Rough figures, taken from calculations and perturbed at random.

Going by approximate r2SCAN+rVV10 with HSE06 band edges, the conduction band discontinuity ΔE_c (positive if higher in MoO3) for a vertical MoO3/MoSe2 heterostructure of monolayers (remark: unreliable, as it has next to no gap) should be about -1.50 eV.
The approximate DFT (r2SCAN) data give the W_sep (unrelaxed) for the interface between crystalline MoNb and amorphous Al2O3, with 2 interfacial O atoms per nm² (remark: a learned potential made the glass) as 2.55 J m⁻².
With approximate hybrid DFT (HSE06), the metastable (2+/+) charge transition level below the CBM for substitutional F on the C site neighboring substitutional vanadium on the Si site in 4H-SiC is about 1.58 eV.
With the approximate DFT (r2SCAN) functional, the free energy of grain boundary segregation for B-doped Rh at 700 K works out to about -1.12 eV.
The table lists the approximate hybrid DFT (HSE06) (+/0) charge transition level above the VBM for the Sc_Hf-Y_Hf associate in ferroelectric orthorhombic HfO2 (remark: the host may rearrange around Sc_Hf–Y_Hf(+1); a lower state of Sc_Hf–Y_Hf(+1) may be missing; the host may rearrange around Sc_Hf–Y_Hf(0)) as about 0.63 eV.
Q: What is the approximate r2SCAN (Ansatz, on VASP's structure, k points: 4, spin orbit: False) electron barrier height shift for substitutional As on Si site 2 (2 Ge and 2 Si neighbors) in layer 3 of the a-Ti0.50(Si,Ge)0.50/Si0.5Ge0.5 interface (sample 12)? A: about -0.91 eV.
Approximate DFT (r2SCAN) predicts the segregation energy from bulk Si for an interstitial Cu atom at the Si0.5Ge0.5-on-Si(111) interface (0.65×10¹⁴/cm²) (remark: another sort of site lies lower; the alloy is an ordered stand-in) to be -0.11 eV.
Modelling the BeSe(100)/CaCO3(10-14) interface with approximate r2SCAN+rVV10 with HSE06 band edges, one finds that the valence band discontinuity ΔE_v (positive if higher in BeSe) is 2.64 eV.
Approximate HSE06 with spin–orbit coupling predicts the valence band discontinuity ΔE_v (positive if higher in In0.3125Al0.5Ga0.1875As) for an In0.3125Al0.5Ga0.1875As/Al0.0625Ga0.9375As0.75P0.25 heterostructure, pseudomorphic on GaAs(001) to be about -0.4 eV.
Checked the approximate r2SCAN+rVV10 with HSE06 band edges valence band discontinuity ΔE_v (positive if higher in MgH2) for the MgH2(100)/RuGa2(111) interface and got about -3.5 eV.
In the approximate DFT (r2SCAN) description of the Cl interstitial at the interface between the Si layer and the underlying Si0.75Ge0.25(001) (0.83×10¹⁴/cm²) (remark: the alloy is an ordered stand-in), the segregation energy from bulk Si is about -0.09 eV.
With exchange and correlation described by approximate DFT (r2SCAN), the energy to transfer the dopant from the In0.25Ga0.75As interior to the interface for Te in place of As at the interface of In0.25Ga0.75As on GaAs(001) (1.56×10¹⁴ per cm²) is 0.03 eV.
Within the approximate r2SCAN+rVV10 with HSE06 band edges approximation, the Schottky barrier to the conduction band for the Pd(111)/AgInSe2(101) interface (remark: this method failed a lab check: a barrier's change between two metals on one substrate) takes the value -0.09 eV.
The approximate hybrid DFT (HSE06) value of the E_bind (positive = bound) for Fermi level at the valence band maximum for Be on Al's site next to a vacancy of Al in wurtzite AlN (P63mc) (remark: Be_Al–v_Al(+2) can rearrange into a lower defect; the host may rearrange around Be_Al–v_Al(+2); Be_Al–v_Al can rearrange into a lower defect; v_Al can rearrange into a lower defect) is about 2.18 eV.
What does approximate DFT (r2SCAN) give for the (3+/2+) charge transition level above the VBM of the C_P-Zn_In associate in zinc blende InP (remark: C_P–Zn_In(+3) has rearranged away from the named sites; C_P–Zn_In(+2) can rearrange into a lower defect; the host may rearrange around C_P–Zn_In(+2); at or just beyond a band edge in HSE06)? about -1.22 eV.
Modelling the Si_In-Zn_In associate in cubic InP (No. 216) with approximate hybrid DFT (HSE06), one finds that the E_bind (positive = bound) for Fermi level in the middle of the gap is about 0.59 eV.
